Learned estimates of DFT results (not calculations)

When In0.1875Ga0.8125P0.8125Sb0.1875/GaAs on GaAs0.5P0.5(001) is calculated with ML-HSE06 + spin-orbit coupling (remark: this method failed a lab check), the VBM of In0.1875Ga0.8125P0.8125Sb0.1875 relative to GaAs is 0.0 eV.
We ran ML-HSE06 + spin-orbit coupling on the junction between InAs0.1875P0.6875Sb0.125 and InAs on InP(001) (remark: this method failed a lab check) and found that its VBM of InAs0.1875P0.6875Sb0.125 relative to InAs is -0.1 eV.
We ran ML-r2SCAN+rVV10 with HSE06 band edges on ML GeS/1T-TaSe2 (remark: this method failed a lab check) and found that its Schottky barrier to the conduction band is 1.8 eV.
When Y3Nb on amorphous Al2O3 is calculated with ML-r2SCAN (remark: a learned potential made the glass), the unrelaxed work of separation is 3.9 J/m^2.
We ran ML-r2SCAN+rVV10 on the (401) surface of Sr8Co4Ir2Pd (space group C222) and found that its electron work function is 2.6 eV.
When Pt (111) bonded to Li3PO4 (010) is calculated with ML-r2SCAN+rVV10 (remark: this method failed a lab check), the reversible work per unit area to separate the interface into two free surfaces is 0.7 J/m^2.
When amorphous Hf80Y10Si10 oxide is calculated with ML-r2SCAN+rVV10 (remark: a learned potential made the glass), the ΔEf is -3.7 eV atom⁻¹.
We ran ML-r2SCAN on the (101) surface of Zr2Nb2C3 (space group P4/mmm) and found that its electron work function is 3.4 eV.
We ran ML-r2SCAN on Pt6Si5 (space group P21/m) (remark: without LO-TO splitting) and found that its maximum zone-center phonon frequency (no LO-TO splitting) is 467 cm-1.
When NaYMnO4 (space group Pbcm) is calculated with ML-HSE06, the predicted band gap Eg is 2.5 eV.
We ran ML-r2SCAN on Sr3Hf3Ta6Ir2Pt3 (space group P4/nmm) and found that its predicted band gap Eg is 0.0 eV.
We ran ML-HSE06 + spin-orbit coupling on In0.3125Ga0.6875As0.0625Sb0.9375/GaSb on GaSb(001) (remark: this method failed a lab check) and found that its VBM of In0.3125Ga0.6875As0.0625Sb0.9375 relative to GaSb is 0.1 eV.
When a neutral vacancy on the S sublattice (V_S) in FeS4CuIn2 (space group P4/mmm) (in the sulfur-rich limit) is calculated with ML-r2SCAN, the ΔEf is 2.3 eV.
We ran ML-r2SCAN and HSE06 on CuSeO4·H2O (space group P-1) and found that its static k value is 6.4.
When amorphous Ge29Ga7Te47Se17 is calculated with ML-HSE06 (remark: a learned potential made the glass), the predicted band gap excluding tail states is 1.4 eV.
When amorphous Zr96Al4 oxide is calculated with ML-r2SCAN+rVV10 (remark: a learned potential made the glass), the ΔEf is -3.6 eV atom⁻¹.